# Learned estimates of DFT results for materials that may not exist

Within ML-r²SCAN with hybrid band edges, amorphous Ga0.6B0.4O1.5 on GaSb (remark: a learned potential made the glass; this method failed a lab check) is found to have an electron barrier of 1.15 eV.
Within ML-r²SCAN with hybrid band edges, the a-Hf$_{0.7}$Si$_{0.3}$O$_{2}$/GaAs interface (remark: a learned potential made the glass; this method failed a lab check) is found to have an electron barrier of 2.51 eV.
the a-Sn$_{0.8}$Ti$_{0.2}$O$_{2}$/Si$_{3}$Ge interface was studied in ML-r²SCAN with hybrid band edges (remark: a learned potential made the glass; this method failed a lab check), where its electron barrier equals -0.71 eV.
Within ML-r²SCAN with hybrid band edges, the a-La$_{0.6}$Si$_{0.4}$O$_{1.03}$N$_{0.44}$/1L-WS$_{2}$ interface (remark: a learned potential made the glass; this method failed a lab check) is found to have an electron barrier of 2.69 eV.